Estimated by a model fitted to DFT

F-43m SiGe(110) on P63/mmc TlInS2(10-12) by surrogate r2SCAN+rVV10 => work of separation 1.33 J/m²
F-43m NiMnSb(111) on I4/mcm CuAl2(110) by surrogate r2SCAN+rVV10 => work of separation 2.67 J/m²
fcc Cu(110) grown on cubic LaPb3(110) by surrogate r2SCAN+rVV10 => work of separation 2.13 J/m²
hexagonal ZrB2(10-11) grown on cubic HoTl(111) by surrogate r2SCAN+rVV10 => work of separation 2.55 J/m²
Pt(001) in contact with MoB2(01−12) by surrogate r2SCAN+rVV10 (remark: this method has passed no lab check, and failed one on pairs that react) => work of separation 4.53 J/m²
L12 ScRh3(111) grown on α2-Ti3Al(10-10) by surrogate r2SCAN+rVV10 => work of separation 5.2 J/m²
P6222 TaGe2(10-11) on C2/m TiO(20-1) by surrogate r2SCAN+rVV10 => work of separation 2.25 J/m²
TiSi2(001) (Fddd) grown on trigonal ZrS2(0001) by surrogate r2SCAN+rVV10 (remark: this method failed a lab check: work of separation) => work of separation 0.8 J/m²